All results below come from a machine-learned surrogate that estimates what the named method would give; none is a calculation or measurement. Some random noise has been added.

Modelling the Au_i defect paired with an interstitial S atom at nearest-neighbour distance in polar orthorhombic HfO2 with ML-HSE06, one finds that the binding energy (separated minus paired, all defects neutral) is 1.9 eV.
Applied to zinc-blende AlAs with an extra W atom between lattice sites sitting right next to one Cu atom in an interstitial position, ML-HSE06 gives the neutral binding energy (referenced to the two isolated neutral defects, positive if pairing is favoured) as about 0.6 eV.
For a single Sb atom replacing O as a nearest neighbour of one Re atom in place of a host Ga atom in Ga2O3 (C2/m), the pair binding strength (energy by which the neutral pair lies below its separate neutral constituents) expected from ML-HSE06 is -0.1 eV.
For the neutral-pair binding energy of Mn substituting for Ca with Re at a site normally held by Ca as its nearest neighbour in fluorite CaF2, ML-HSE06 yields about 0.79 eV.
In this work, the pairing energy (isolated neutral defects minus neutral pair, positive if bound) for the nearest-neighbour pair of Zn on the Y sublattice and one Ta atom in an interstitial position in bixbyite Y2O3 at the ML-HSE06 level is about 6.0 eV.
For the 1NN complex of the F_S substitutional defect with the Ba-on-W substitution in bulk 2H-WS2, the ML-HSE06 binding energy (neutral pair relative to its separate neutral parts, positive if bound) is 2.5 eV.
For Al2O3 (R-3c) with Mn at a site normally held by Al sitting right next to an extra Co atom between lattice sites, ML-HSE06 gives the binding energy (energy released when two neutral defects form a neutral pair) as 2.6 eV.
